- amorphous Mg38Si37Ti25 oxide: ML-r2SCAN+rVV10 (remark: a learned potential made the glass) elastic modulus 99 GPa
- amorphous ZrTe (atomic ratio Zr:Te = 22:78): ML-r2SCAN+rVV10 (remark: a learned potential made the glass) elastic modulus 24 GPa
- TiAlB glass (atomic ratio Ti:Al:B = 75:17:8): ML-r2SCAN (remark: a learned potential made the glass; the modulus is about 15% above a fully relaxed glass's) elastic modulus 112 GPa
- NbGe glass (atomic ratio Nb:Ge = 61:39): ML-r2SCAN+rVV10 (remark: a learned potential made the glass) elastic modulus 149 GPa
- NiNbCoB glass (atomic ratio Ni:Nb:Co:B = 54:9:8:29): ML-r2SCAN (remark: a learned potential made the glass; the modulus is about 15% above a fully relaxed glass's) elastic modulus 168 GPa
- amorphous W13.4Zn9.3Sn5.1Zr4.2O68.1: ML-r2SCAN+rVV10 (remark: a learned potential made the glass) elastic modulus 66 GPa
- amorphous Zr20Hf6.8Ba5.7Sc3.2O64.2: ML-r2SCAN+rVV10 (remark: a learned potential made the glass) elastic modulus 111 GPa
- InYCu glass (atomic ratio In:Y:Cu = 43:34:23): ML-r2SCAN (remark: a learned potential made the glass; the modulus is about 15% above a fully relaxed glass's) elastic modulus 57 GPa
- amorphous In34.4Hf4.7O60.9: ML-r2SCAN+rVV10 (remark: a learned potential made the glass) elastic modulus 112 GPa
- amorphous Na28.8Ga11.4Sn9.4O50.4: ML-r2SCAN+rVV10 (remark: a learned potential made the glass) elastic modulus 62 GPa
- NbWB glass (atomic ratio Nb:W:B = 58:29:13): ML-r2SCAN (remark: a learned potential made the glass; the modulus is about 15% above a fully relaxed glass's) elastic modulus 161 GPa
- amorphous Lu51Al42Si7 oxide: ML-r2SCAN+rVV10 (remark: a learned potential made the glass) elastic modulus 122 GPa
- amorphous Ta58Si42 oxynitride with 10% N: ML-r2SCAN+rVV10 (remark: a learned potential made the glass) elastic modulus 87 GPa
- SnGeAs glass (atomic ratio Sn:Ge:As = 71:5:24): ML-r2SCAN+rVV10 (remark: a learned potential made the glass) elastic modulus 44 GPa
- amorphous W16.1Al14.3O69.7: ML-r2SCAN+rVV10 (remark: a learned potential made the glass) elastic modulus 55 GPa
- amorphous Y56La39Lu5 oxide: ML-r2SCAN+rVV10 (remark: a learned potential made the glass) elastic modulus 93 GPa